Estimates, from a fitted model

Columns: ML-estimated α_L [10⁻⁶/K]; ML-estimated thermal conductivity k [W/(m K)]; ML-estimated atomic volume Ω [Å³]; ML-estimated melting temperature [K]; ML-estimated formation enthalpy [eV/atom]
Sr₃Sb₄N₄, 15.6 10 22.3 1141 -0.49
Ga₀.₁₀₄₃In₁.₉₈₀₈S₃, 12.5 1.7 23.1 1261 -0.75
CuSi7B6O24, 7.4 7.5 11.23 1332 -2.82
InFe₀.₉₆Cr₀.₀₄O₂.₉₈₅, 8.4 9 11.39 1851 -1.81
CsGaSi₂O₆, 10.7 2.7 15.66 1497 -2.83
Ti₂AlC₀.₃N₀.₇, 8.3 26 13.18 2312 -1.09
NaSrBr₃, 35.1 0.74 31.3 851 -2.22
Zr₃Ge₂O₁₀, 5.4 6.5 10.64 2005 -3.08
Al₀.₉₄Zn₀.₀₆, 20.3 120 16.91 838 -0.04
ZnSn, 22.5 64 21.8 460 -0.02
Ga₄Sn₃O₁₂, 6.5 7.4 11.25 1844 -2.07
P42/mnm Ti2TeO6, 9.0 2.5 11.97 1545 -2.56
Ti5SiGa2, 10.8 6.0 16.17 1885 -0.57
Cd₀.₈₂Mg₀.₁₈, 28.2 70 21.4 624 -0.03
LiCr₀.₈Rh₀.₂Si₂O₆, 7.7 4.1 10.32 1724 -2.78
RuPdO₄ (I4₁/amd, no. 141), 7.1 10 11.01 1278 -0.80